compound, method, remark, result
"LaₓY₁₋ₓGaO₃ (x = 0.5)/Ba₀.₅Ca₀.₅Sn₀.₇₅Ti₀.₂₅O₃, coherently strained to (001)-oriented SrSnO₃", an ML model of a dielectric-dependent hybrid + spin-orbit coupling, this method failed a lab check, conduction band offset ΔE_c (positive if lower in La₀.₅Y₀.₅GaO₃) -1.01 eV
BaZr0.5Sn0.5O3/LaAl0.5Lu0.5O3 on LaInO3(001), an ML model of a dielectric-dependent hybrid + spin-orbit coupling, this method failed a lab check, conduction band offset ΔE_c (positive if lower in BaZr₀.₅Sn₀.₅O₃) 0.54 eV
SrZrO3/BaGeO3 on PrScO3(001), an ML model of a dielectric-dependent hybrid + spin-orbit coupling, this method failed a lab check, conduction band offset ΔE_c (positive if lower in SrZrO₃) -3.46 eV
LaSc0.75Y0.25O3/PbSnO3 on SrZr0.5Ti0.5O3(001), an ML model of a dielectric-dependent hybrid + spin-orbit coupling, this method failed a lab check, conduction band offset ΔE_c (positive if lower in LaSc₀.₇₅Y₀.₂₅O₃) -2.73 eV
"β-(InₓGa₁₋ₓ)₂O₃ (x = 0.25)/β-AlGaO₃, coherently strained to (010)-oriented β-Ga₂O₃", an ML model of a dielectric-dependent hybrid + spin-orbit coupling, this method failed a lab check, conduction band offset ΔE_c (positive if lower in β-In₀.₅Ga₁.₅O₃) 1.59 eV
"SrSnO₃/SrHfₓSn₁₋ₓO₃ (x = 0.25), coherently strained to (001)-oriented SrTi₀.₂₅Ge₀.₇₅O₃", an ML model of a dielectric-dependent hybrid + spin-orbit coupling, this method failed a lab check, conduction band offset ΔE_c (positive if lower in SrSnO₃) 1.01 eV
"CaₓPb₁₋ₓSnO₃ (x = 0.5)/NaTaO₃, coherently strained to (001)-oriented SrTiO₃", an ML model of a dielectric-dependent hybrid + spin-orbit coupling, this method failed a lab check, conduction band offset ΔE_c (positive if lower in Ca₀.₅Pb₀.₅SnO₃) -0.28 eV
"YₓBi₁₋ₓScO₃ (x = 0.5)/KTaO₃, coherently strained to (001)-oriented CaTiO₃", an ML model of a dielectric-dependent hybrid + spin-orbit coupling, this method failed a lab check, conduction band offset ΔE_c (positive if lower in Y₀.₅Bi₀.₅ScO₃) -1.59 eV
"KTaO₃/SrSnO₃, coherently strained to (001)-oriented BaSnO₃", an ML model of a dielectric-dependent hybrid + spin-orbit coupling, this method failed a lab check, conduction band offset ΔE_c (positive if lower in KTaO₃) -0.06 eV
"SrSnₓTi₁₋ₓO₃ (x = 0.5)/LaAlₓY₁₋ₓO₃ (x = 0.5), coherently strained to (001)-oriented SrSnO₃", an ML model of a dielectric-dependent hybrid + spin-orbit coupling, this method failed a lab check, conduction band offset ΔE_c (positive if lower in SrSn₀.₅Ti₀.₅O₃) 1.81 eV
"BaₓSr₁₋ₓTiO₃ (x = 0.5)/KTaO₃, coherently strained to (001)-oriented LaScO₃", an ML model of a dielectric-dependent hybrid + spin-orbit coupling, this method failed a lab check, conduction band offset ΔE_c (positive if lower in Ba₀.₅Sr₀.₅TiO₃) 0.14 eV
CaZr0.25Sn0.75O3/PbTiO3 on SrHf0.75Sn0.25O3(001), an ML model of a dielectric-dependent hybrid + spin-orbit coupling, this method failed a lab check, conduction band offset ΔE_c (positive if lower in CaZr₀.₂₅Sn₀.₇₅O₃) -1.27 eV
"BaZrO₃/CaHfₓGe₁₋ₓO₃ (x = 0.75), coherently strained to (001)-oriented SrSnO₃", an ML model of a dielectric-dependent hybrid + spin-orbit coupling, this method failed a lab check, conduction band offset ΔE_c (positive if lower in BaZrO₃) 1.25 eV
PbSnO3/Ba0.5Pb0.5Zr0.75Hf0.25O3 on SrZrO3(001), an ML model of a dielectric-dependent hybrid + spin-orbit coupling, this method failed a lab check, conduction band offset ΔE_c (positive if lower in PbSnO₃) 1.24 eV
"AgNbO₃/BaHfₓSn₁₋ₓO₃ (x = 0.75), coherently strained to (001)-oriented SrHf₀.₂₅Ti₀.₇₅O₃", an ML model of a dielectric-dependent hybrid + spin-orbit coupling, this method failed a lab check, conduction band offset ΔE_c (positive if lower in AgNbO₃) 2.96 eV
"KTaO₃/SrSnO₃, coherently strained to (001)-oriented Ba₀.₅Pb₀.₅SnO₃", an ML model of a dielectric-dependent hybrid + spin-orbit coupling, this method failed a lab check, conduction band offset ΔE_c (positive if lower in KTaO₃) -0.01 eV
K0.5Na0.5TaO3/CaSnO3 on AgNbO3(001), an ML model of a dielectric-dependent hybrid + spin-orbit coupling, this method failed a lab check, conduction band offset ΔE_c (positive if lower in K₀.₅Na₀.₅TaO₃) 0.57 eV
β-Al0.25Ga1.75O3/β-Al0.5In0.5GaO3 on β-Ga2O3(010), an ML model of a dielectric-dependent hybrid + spin-orbit coupling, this method failed a lab check, conduction band offset ΔE_c (positive if lower in β-Al₀.₂₅Ga₁.₇₅O₃) -0.36 eV
Sr0.5Pb0.5Zr0.25Ti0.75O3/K0.5Ag0.5NbO3 on PrScO3(001), an ML model of a dielectric-dependent hybrid + spin-orbit coupling, this method failed a lab check, conduction band offset ΔE_c (positive if lower in Sr₀.₅Pb₀.₅Zr₀.₂₅Ti₀.₇₅O₃) -0.53 eV
KNbO3/SrZrO3 on KTaO3(001), an ML model of a dielectric-dependent hybrid + spin-orbit coupling, this method failed a lab check, conduction band offset ΔE_c (positive if lower in KNbO₃) 2.57 eV
"Ba₀.₅Ca₀.₅Hf₀.₂₅Ti₀.₇₅O₃/KTaₓSb₁₋ₓO₃ (x = 0.25), coherently strained to (001)-oriented KNbO₃", an ML model of a dielectric-dependent hybrid + spin-orbit coupling, this method failed a lab check, conduction band offset ΔE_c (positive if lower in Ba₀.₅Ca₀.₅Hf₀.₂₅Ti₀.₇₅O₃) -1.14 eV
"AgTaO₃/KNbO₃, coherently strained to (001)-oriented KTaO₃", an ML model of a dielectric-dependent hybrid + spin-orbit coupling, this method failed a lab check, conduction band offset ΔE_c (positive if lower in AgTaO₃) -0.78 eV
"KTaO₃/LaAlₓSc₁₋ₓO₃ (x = 0.25), coherently strained to (001)-oriented KNbO₃", an ML model of a dielectric-dependent hybrid + spin-orbit coupling, this method failed a lab check, conduction band offset ΔE_c (positive if lower in KTaO₃) 2.67 eV
β-Al0.75Ga1.25O3/β-In0.25Ga1.75O3 on β-Al0.5Ga1.5O3(010), an ML model of a dielectric-dependent hybrid + spin-orbit coupling, this method failed a lab check, conduction band offset ΔE_c (positive if lower in β-Al₀.₇₅Ga₁.₂₅O₃) -1.07 eV